| Formula | Method | Remark | Result |
|---|---|---|---|
| InAlAs (In fraction 0.625)/GaAsSb (Sb fraction 0.4375) interface on InP(001) | ML-HSE06 with spin–orbit coupling | this method failed a lab check | VBM of In0.625Al0.375As relative to GaAs0.5625Sb0.4375 -0.53 eV |
| InAsSb (Sb fraction 0.125)/InAlSb (In fraction 0.0625) interface on GaSb(001) | ML-HSE06 with spin–orbit coupling | this method failed a lab check | VBM of InAs0.875Sb0.125 relative to In0.0625Al0.9375Sb -0.12 eV |
| GaAs/In0.375Al0.625As0.4375Sb0.5625 interface on GaAs(001) | ML-HSE06 with spin–orbit coupling | this method failed a lab check | VBM of GaAs relative to In0.375Al0.625As0.4375Sb0.5625 -0.61 eV |
| In0.25Ga0.75P/Al0.3125Ga0.6875As on GaAs(001) | ML-HSE06 with spin–orbit coupling | this method failed a lab check | VBM of In0.25Ga0.75P relative to Al0.3125Ga0.6875As -0.21 eV |
| Si0.15625Ge0.84375/Si0.34375Ge0.625Sn0.03125 on AlAs0.8125Sb0.1875(001) | ML-HSE06 with spin–orbit coupling | this method failed a lab check | VBM of Si0.15625Ge0.84375 relative to Si0.34375Ge0.625Sn0.03125 0.10 eV |
| CdSe/Hg0.375Cd0.625S0.25Te0.75 interface on CdTe(001) | ML-HSE06 with spin–orbit coupling | this method failed a lab check | VBM of CdSe relative to Hg0.375Cd0.625S0.25Te0.75 -0.49 eV |
| InP/In0.8125Al0.1875As0.5Sb0.5 interface on In0.625Al0.375As(001) | ML-HSE06 with spin–orbit coupling | this method failed a lab check | VBM of InP relative to In0.8125Al0.1875As0.5Sb0.5 -0.95 eV |
| In0.1875Al0.1875Ga0.625As0.3125Sb0.6875/InAs interface on GaSb(001) | ML-HSE06 with spin–orbit coupling | this method failed a lab check | VBM of In0.1875Al0.1875Ga0.625As0.3125Sb0.6875 relative to InAs 0.40 eV |
| AlAsP (P fraction 0.5625)/Al0.6875Ga0.3125As0.75P0.25 interface on In0.25Ga0.75As(110) | ML-HSE06 with spin–orbit coupling | this method failed a lab check | VBM of AlAs0.4375P0.5625 relative to Al0.6875Ga0.3125As0.75P0.25 -0.28 eV |
| InAsP (P fraction 0.875)/In0.25Al0.75As0.5625Sb0.4375 interface on GaAs(001) | ML-HSE06 with spin–orbit coupling | this method failed a lab check | VBM of InAs0.125P0.875 relative to In0.25Al0.75As0.5625Sb0.4375 -0.58 eV |
| InGaP (In fraction 0.5)/MgSSe (Se fraction 0.5625) interface on GaAs(001) | ML-HSE06 with spin–orbit coupling | this method failed a lab check | VBM of In0.5Ga0.5P relative to MgS0.4375Se0.5625 1.49 eV |
| GaAs/In0.875Al0.125As on InP(001) | ML-HSE06 with spin–orbit coupling | this method failed a lab check | VBM of GaAs relative to In0.875Al0.125As 0.12 eV |
| CdSeS (S fraction 0.625)/HgZnS (Hg fraction 0.5) interface on GaAs(001) | ML-HSE06 with spin–orbit coupling | this method failed a lab check | VBM of CdSe0.375S0.625 relative to Hg0.5Zn0.5S 0.07 eV |
| InAsP (P fraction 0.125)/InAsP (P fraction 0.625) interface on GaSb(001) | ML-HSE06 with spin–orbit coupling | this method failed a lab check | VBM of InAs0.875P0.125 relative to InAs0.375P0.625 0.11 eV |
| In0.5Al0.1875Ga0.3125As/InAs0.25P0.75 on InP(001) | ML-HSE06 with spin–orbit coupling | this method failed a lab check | VBM of In0.5Al0.1875Ga0.3125As relative to InAs0.25P0.75 0.18 eV |
| In0.5Ga0.5As/InAs0.8125P0.1875 on In0.375Ga0.625As(001) | ML-HSE06 with spin–orbit coupling | this method failed a lab check | VBM of In0.5Ga0.5As relative to InAs0.8125P0.1875 -0.07 eV |
| InAsP (P fraction 0.375)/AlGaAs (Al fraction 0.125) interface on GaAs(110) | ML-HSE06 with spin–orbit coupling | this method failed a lab check | VBM of InAs0.625P0.375 relative to Al0.125Ga0.875As 0.29 eV |
| SiGe (Ge fraction 0.34375)/SiGe (Ge fraction 0.71875) interface on Si0.25Ge0.75(001) | ML-HSE06 with spin–orbit coupling | this method failed a lab check | VBM of Si0.65625Ge0.34375 relative to Si0.28125Ge0.71875 -0.21 eV |
| GaN/In0.1875Al0.1875Ga0.625N interface on AlN(0001) | ML-HSE06 with spin–orbit coupling | this method failed a lab check | VBM of GaN relative to In0.1875Al0.1875Ga0.625N -0.13 eV |
| AlGaSb (Al fraction 0.25)/ZnCdSe (Zn fraction 0.3125) interface on GaAs(001) | ML-HSE06 with spin–orbit coupling | this method failed a lab check | VBM of Al0.25Ga0.75Sb relative to Zn0.3125Cd0.6875Se 1.69 eV |
| AlP/Hg0.3125Zn0.6875S0.6875Se0.3125 interface on GaAs(110) | ML-HSE06 with spin–orbit coupling | this method failed a lab check | VBM of AlP relative to Hg0.3125Zn0.6875S0.6875Se0.3125 0.19 eV |
| ZnTe/InAlAs (In fraction 0.6875) interface on InP(001) | ML-HSE06 with spin–orbit coupling | this method failed a lab check | VBM of ZnTe relative to In0.6875Al0.3125As 0.22 eV |
| In0.125Al0.625Ga0.25N/InAlN (In fraction 0.0625) interface on In0.1875Al0.8125N(0001) | ML-HSE06 with spin–orbit coupling | this method failed a lab check | VBM of In0.125Al0.625Ga0.25N relative to In0.0625Al0.9375N 0.25 eV |
| In0.625Ga0.375As/In0.4375Al0.125Ga0.4375As on GaSb(001) | ML-HSE06 with spin–orbit coupling | this method failed a lab check | VBM of In0.625Ga0.375As relative to In0.4375Al0.125Ga0.4375As 0.00 eV |